Machine-learning estimates, not calculations

* In(101) on ZnF2(110): surrogate r²SCAN+rVV10 (remark: this method failed a lab check: a work of adhesion's change between two substrates) work of separation 0.52 J m-2
* MoP(10-11)/Be(0001) interface: surrogate r²SCAN+rVV10 work of separation 3.21 J m-2
* IrGe(011)/AlNbO4(20-1) interface: surrogate r²SCAN+rVV10 (remark: this method failed a lab check: work of separation) work of separation 0.58 J m-2
* Zr(0001) on TaSi2(10−11) (C40 structure): surrogate r²SCAN+rVV10 (remark: this method has passed no lab check, and failed one on pairs that react) work of separation 3.84 J m-2
* ScB2(10-11)/AcOBr(001) interface: surrogate r²SCAN+rVV10 (remark: this method failed a lab check: work of separation) work of separation 0.37 J m-2
* P2/c InTaO4(010) on Cmc21 SrBi2Ta2O9(100): surrogate r²SCAN+rVV10 work of separation 1.29 J m-2
* ZrRu(111)/NaCl(100) interface: surrogate r²SCAN+rVV10 (remark: this method failed a lab check: work of separation) work of separation 0.76 J m-2
* Ti2AlC(0001)/GaAs(110) interface: surrogate r²SCAN+rVV10 (remark: this method failed a lab check: work of separation) work of separation 3.02 J m-2